formula & space group & system & theory & median lifetime (heat carriers) [ps] \\
\hline
Ca2ZnAs2 & Cmc21 & at 300 K & ML-r²SCAN+rVV10 & 8.6 \\
AlGeSbO6 & P42nm & at 300 K & ML-r²SCAN+U & 18.5 \\
SnBiS4 & I-4 & at 300 K & ML-r²SCAN+rVV10 & 9.3 \\
strontium yttrium tantalate & I4/m & at 300 K & ML-r2SCAN meta-GGA & 2.21 \\
NaScTe2O8 & Cmmm & at 300 K & ML-r2SCAN meta-GGA & 8.7 \\
Li2Ti3MnSeI7Br6 & P212121 & at 300 K & ML-r²SCAN+U+rVV10 & 9.8 \\
Mg7CuSi4O16 & P-1 & at 300 K & ML-r²SCAN+U & 7.7 \\
CsMgAuSe2 & Cmme & at 300 K & ML-r²SCAN+rVV10 & 4.15 \\
Ba2MnTiO6 & Fm-3m & at 300 K & ML-r²SCAN+U & 11.6 \\
C13H14N3O4P & C2 & at 300 K & ML-r²SCAN+rVV10 & 4.5 \\
YSbO4 & I41/amd & at 300 K & ML-r2SCAN meta-GGA & 8.9 \\
YScO3 & R32 & at 300 K & ML-r2SCAN meta-GGA & 15.0 \\
SiGaAlS4 & P4/nbm & at 300 K & ML-r²SCAN+rVV10 & 9.8 \\
IrScTaO6 & P42nm & at 300 K & ML-r2SCAN meta-GGA & 18.5 \\
BaY2Hf3O10 & P21/m & at 300 K & ML-r2SCAN meta-GGA & 9.0 \\
Ir3(PO4)2 & P21/c & at 300 K & ML-r²SCAN+U & 26.0 \\
PdGa2S4 & P2/c & at 300 K & ML-r2SCAN meta-GGA & 28.8 \\
SrTi2Sn3B4O17 & P-1 & at 300 K & ML-r2SCAN meta-GGA & 5.6 \\
Ba2SrCr2InO9 & Cc & at 300 K & ML-r²SCAN+U & 5.8 \\
Sm2ZrSbO8 & P-1 & at 300 K & ML-r2SCAN meta-GGA & 8.7 \\
CaGeTe3 & P-1 & at 300 K & ML-r2SCAN meta-GGA & 10.9 \\
AgMg2GaSe2S2 & P21 & at 300 K & ML-r²SCAN+rVV10 & 18.2 \\
BaGaInS4 & P4/nbm & at 300 K & ML-r²SCAN+rVV10 & 16.9 \\
Mg10Zr2Ti3Mn5O30 & Pc & at 300 K & ML-r²SCAN+U & 11.5 \\